ML estimates for real and hypothetical materials (not calculations).

* As$_{4}$CdGe$_{2}$Zn (I$\bar{4}$, no. 82), aluminum replacing germanium (AlGe), growth conditions most conducive to defect formation: ML-r2SCAN with HSE06 band edges (remark: further charges may be stable) formation energy (E$_{F}$ = E$_{g}$/2) 0.1 eV
* Y3InO6 (R-3), interstitial Cu: an ML model of the study of a defect (r2SCAN, against HSE06's band edges) (remark: further charges may be stable) defect formation energy E$_{f}$ (E$_{F}$ at midgap, most favorable chemical potentials) 2.2 eV
* titanium disulfide (P$\bar{3}$m1, no. 164), tin replacing titanium (SnTi), growth conditions most conducive to defect formation: ML-r2SCAN+rVV10 with HSE06 band edges (remark: further charges may be stable) formation energy (E$_{F}$ = E$_{g}$/2) 0.5 eV
* AuMg$_{4}$O$_{16}$Ti$_{5}$ (P1, no. 1), native magnesium interstitial (Mg$_{\mathrm{i}}$), growth conditions most conducive to defect formation: ML-r2SCAN with HSE06 band edges (remark: further charges may be stable) formation energy (E$_{F}$ = E$_{g}$/2) 1.6 eV
* LiCa$_{2}$C$_{3}$H (P4/mbm, no. 127), boron replacing carbon (BC), growth conditions most conducive to defect formation: ML-r2SCAN with HSE06 band edges (remark: further charges may be stable) formation energy (E$_{F}$ = E$_{g}$/2) 0.3 eV
* BeZn3Te4 (P-43m), Zn vacancy, in the growth that favours it most: ML-r2SCAN with HSE06 band edges (remark: further charges may be stable) formation energy (E$_{F}$ = E$_{g}$/2) -0.1 eV
* zinc orthotitanate (P4$_{3}$22, no. 95), chlorine replacing oxygen (ClO), growth conditions most conducive to defect formation: ML-r2SCAN with HSE06 band edges (remark: further charges may be stable) formation energy (E$_{F}$ = E$_{g}$/2) 0.3 eV
* Mg3CdO4 (P-43m), Cd on Mg's site, in the growth that favours it most: ML-r2SCAN+rVV10 with HSE06 band edges (remark: further charges may be stable) formation energy (E$_{F}$ = E$_{g}$/2) 0.3 eV
* Sc2Ti2O7 (Fd-3m), Mg on Sc's site, in the growth that favours it most: ML-r2SCAN with HSE06 band edges (remark: further charges may be stable) formation energy (E$_{F}$ = E$_{g}$/2) 0.2 eV
* BTO (I4/mcm, no. 140), native oxygen interstitial (O$_{\mathrm{i}}$), growth conditions most conducive to defect formation: ML-r2SCAN with HSE06 band edges (remark: further charges may be stable) formation energy (E$_{F}$ = E$_{g}$/2) 2.9 eV
* BaSr3O4 (Pm-3m), Tb on Sr's site: an ML model of the study of a defect (r2SCAN, against HSE06's band edges, with one trapped carrier's self-interaction removed) (remark: further charges may be stable) defect formation energy E$_{f}$ (E$_{F}$ at midgap, most favorable chemical potentials) -1.5 eV
* Nd$_{10}$S$_{19}$ (P4$_{2}$/n, no. 86), interstitial hydrogen (H$_{\mathrm{i}}$), growth conditions most conducive to defect formation: ML-r2SCAN with HSE06 band edges (remark: further charges may be stable) formation energy (E$_{F}$ = E$_{g}$/2) 1.1 eV
* SSb$_{2}$Te$_{2}$ (P$\bar{4}$2$_{1}$c, no. 114), interstitial palladium (Pd$_{\mathrm{i}}$): an ML model of the study of a defect (r2SCAN+rVV10, against HSE06's band edges) (remark: further charges may be stable) defect formation energy E$_{f}$ (E$_{F}$ at midgap, most favorable chemical potentials) 0.9 eV
* Cs2S5 (P212121), C on S's site, in the growth that favours it most: ML-r2SCAN+rVV10 with HSE06 band edges (remark: further charges may be stable) formation energy (E$_{F}$ = E$_{g}$/2) 3.2 eV
* AsKO$_{9}$W$_{2}$ (P2$_{1}$2$_{1}$2$_{1}$, no. 19), oxygen vacancy (VO), growth conditions most conducive to defect formation: ML-r2SCAN with HSE06 band edges (remark: further charges may be stable) formation energy (E$_{F}$ = E$_{g}$/2) -0.5 eV
* Sr2DyNbO6 (P21/c), Mg on Dy's site, in the growth that favours it most: ML-r2SCAN with HSE06 band edges (remark: further charges may be stable) formation energy (E$_{F}$ = E$_{g}$/2) -0.1 eV
* MgMnO$_{2}$ (P6$_{3}$/mmc, no. 194), oxygen vacancy (VO), growth conditions most conducive to defect formation: ML-r2SCAN with HSE06 band edges (remark: further charges may be stable) formation energy (E$_{F}$ = E$_{g}$/2) 2.0 eV
* GeH$_{8}$Sn$_{3}$ (Immm, no. 71), native hydrogen interstitial (H$_{\mathrm{i}}$): an ML model of the study of a defect (r2SCAN, against HSE06's band edges) (remark: further charges may be stable) defect formation energy E$_{f}$ (E$_{F}$ at midgap, most favorable chemical potentials) 0.8 eV
* calcium pyrovanadate (C2/m, no. 12), molybdenum replacing vanadium (Mo$_{\mathrm{V}}$), growth conditions most conducive to defect formation: ML-r2SCAN with HSE06 band edges (remark: further charges may be stable) formation energy (E$_{F}$ = E$_{g}$/2) -0.6 eV
* AlMg$_{2}$Mn$_{4}$Sb$_{5}$ (P$\bar{1}$, no. 2), palladium replacing aluminum (PdAl), growth conditions most conducive to defect formation: ML-r2SCAN with HSE06 band edges (remark: further charges may be stable) formation energy (E$_{F}$ = E$_{g}$/2) 1.5 eV
* N$_{3}$ScY$_{2}$ (P$\bar{3}$m1, no. 164), interstitial manganese (Mn$_{\mathrm{i}}$): an ML model of the study of a defect (r2SCAN, against HSE06's band edges) (remark: further charges may be stable) defect formation energy E$_{f}$ (E$_{F}$ at midgap, most favorable chemical potentials) 2.1 eV
* KNbO$_{8}$V$_{2}$ (Pnma, no. 62), oxygen vacancy (Vac$_{\mathrm{O}}$), growth conditions most conducive to defect formation: ML-r2SCAN with HSE06 band edges (remark: further charges may be stable) formation energy (E$_{F}$ = E$_{g}$/2) -0.4 eV
* Ag$_{2}$CdSSe$_{3}$Si (Cm, no. 8), nitrogen replacing selenium (NSe), growth conditions most conducive to defect formation: ML-r2SCAN+rVV10 with HSE06 band edges (remark: further charges may be stable) formation energy (E$_{F}$ = E$_{g}$/2) 2.7 eV
* lithium niobate (R$\bar{3}$, no. 148), interstitial iodine (I$_{\mathrm{i}}$), growth conditions most conducive to defect formation: ML-r2SCAN with HSE06 band edges (remark: further charges may be stable) formation energy (E$_{F}$ = E$_{g}$/2) 4.7 eV
* CaAl4O7 (C2/c), C on O's site, in the growth that favours it most: ML-r2SCAN with HSE06 band edges (remark: further charges may be stable) formation energy (E$_{F}$ = E$_{g}$/2) 4.0 eV
* BaKO$_{7}$Si$_{2}$Y (P2$_{1}$/c, no. 14), interstitial hydrogen (H$_{\mathrm{i}}$), growth conditions most conducive to defect formation: ML-r2SCAN with HSE06 band edges (remark: further charges may be stable) formation energy (E$_{F}$ = E$_{g}$/2) 1.3 eV
* Ba3Zr2O7 (I4/mmm), interstitial H, in the growth that favours it most: ML-r2SCAN with HSE06 band edges (remark: further charges may be stable) formation energy (E$_{F}$ = E$_{g}$/2) 0.6 eV
* In$_{3}$NOS$_{2}$ (C2/m, no. 12), sulfur vacancy (VS), growth conditions most conducive to defect formation: ML-r2SCAN with HSE06 band edges (remark: further charges may be stable) formation energy (E$_{F}$ = E$_{g}$/2) -0.1 eV
* BIn$_{7}$N$_{8}$ (Cm, no. 8), nitrogen vacancy (VN), growth conditions most conducive to defect formation: ML-r2SCAN with HSE06 band edges (remark: further charges may be stable) formation energy (E$_{F}$ = E$_{g}$/2) -0.4 eV
* indium phosphide (F$\bar{4}$3m, no. 216), tin replacing indium (SnIn): an ML model of the study of a defect (r2SCAN+rVV10, against HSE06's band edges, with one trapped carrier's self-interaction removed) (remark: further charges may be stable) defect formation energy E$_{f}$ (E$_{F}$ at midgap, most favorable chemical potentials) -0.1 eV
* AgMg2GaTe4 (I-42m), Zn on Ga's site: an ML model of the study of a defect (r2SCAN+rVV10, against HSE06's band edges) (remark: further charges may be stable) defect formation energy E$_{f}$ (E$_{F}$ at midgap, most favorable chemical potentials) 0.1 eV